Mg$_{52}$Co$_{15}$B$_{33}$ metallic glass / ML-r2SCAN meta-GGA (remark: a learned potential made the glass) / mass density: 2.83 g/cc
Nd1 O4 Pa1 (P4/mmm, #123), H$_{\mathrm{i}}$ / ML-r2SCAN with HSE06 band edges (remark: further charges may be stable; 4f levels left out) / trap level E$_t$ − E$_v$ (0/-1): 3.45 eV
Mg5 Pt1 Zn3 (Imm2, #44) / ML-r2SCAN meta-GGA / resistivity ρ at 300 K: 12.0 μΩ·cm
CdS(0001)–LaPd$_3$ interface / ML-r2SCAN meta-GGA / specific interfacial energy: -0.46 J/m^2
InAs$_{0.25}$P$_{0.75}$/In$_{0.9375}$Ga$_{0.0625}$P$_{0.625}$Sb$_{0.375}$, coherently strained to (001)-oriented GaAs / ML-HSE06 + SOC (remark: this method failed a lab check) / valence band offset of InAs$_{0.25}$P$_{0.75}$ with respect to In$_{0.9375}$Ga$_{0.0625}$P$_{0.625}$Sb$_{0.375}$: -0.73 eV
CdS0.875Te0.125/In0.25Al0.5Ga0.25As0.875P0.125 on GaAs(001) / ML-HSE06 + SOC (remark: this method failed a lab check) / conduction band offset of In$_{0.25}$Al$_{0.5}$Ga$_{0.25}$As$_{0.875}$P$_{0.125}$ with respect to CdS$_{0.875}$Te$_{0.125}$: 0.92 eV
Fe$_{67}$Ta$_{17}$Al$_{16}$ metallic glass / ML-r2SCAN meta-GGA (remark: a learned potential made the glass) / mass density: 9.08 g/cc
KMgAsO4 (P63) / ML-r2SCAN meta-GGA (remark: without LO-TO splitting) / highest phonon wavenumber at q = 0 (without LO–TO splitting): 927 cm-1
Cu1 Hf1 Rh2 (001) (Pmmn, #59) / ML-RPBE / H adsorption energy (RPBE): -0.47 eV
Cd2 Mg1 S1 Te2 (010) (Cmc2$_1$, #36), from the bulk band edges / ML-HSE06 hybrid DFT / ionisation energy: 6.19 eV
Mn1 O5 Ti2 (110) (Cc, #9) / ML-RPBE / H adsorption energy (RPBE): 0.36 eV
AlSb(001)–Ti$_3$AlC$_2$ interface / ML-r2SCAN meta-GGA / specific interfacial energy: 0.21 J/m^2
Au1 Pb11 Sn4 Te16 (I4/mmm, #139) / ML-DFT (PBEsol) / estimated band gap: 0.00 eV
BL ThTiSe$_4$ / ML-r2SCAN+rVV10 (remark: this method failed a lab check) / separation work: 0.299 J/m^2
ordered BaZnTe₁.₅Se₀.₅ (C2) / ML-r2SCAN+rVV10 / Tr(κ$_L$)/3 of the isotopically pure material at 300 K (BTE, r2SCAN functional): 0.63 W/m-K
O3 Se1 Zr2 (P$\bar{3}$m1, #164) / ML-r2SCAN+rVV10 / compression modulus: 128 GPa
Be4 Cu2 Hg6 Mg3 Se15 (C2/c, #15) / ML-r2SCAN meta-GGA / optical dielectric constant calculated with r2SCAN: 9.3
Cl2 Sb1 Se2 (P$\bar{1}$, #2), S$_{\mathrm{Cl}}$, growth conditions most conducive to defect formation / ML-r2SCAN+rVV10 with HSE06 band edges (remark: further charges may be stable) / formation energy ΔE$_f$ with the Fermi level at the center of the bandgap: 0.62 eV
Rb1 S4 U2 (P2$_1$/m, #11) / ML-r2SCAN meta-GGA / estimated band gap: 0.00 eV
As2 Sc1 Ti3 (Pmc2$_1$, #26) / ML-r2SCAN meta-GGA / estimated band gap: 0.00 eV
amorphous 60Nb$_2$O$_5$·40SrO / ML-r2SCAN meta-GGA (remark: a learned potential made the glass) / static dielectric constant: 19.5
Ga2 S3 (C2/m, #12) / ML-r2SCAN+rVV10 / estimated band gap: 1.65 eV
CuVC2 (R-3m), (01-18) surface / ML-DFT (PBEsol) / work function φ: 4.73 eV
Au3 Bi1 Se4 (001) (I$\bar{4}$2m, #121) / ML-r2SCAN+rVV10 / work function φ: 5.29 eV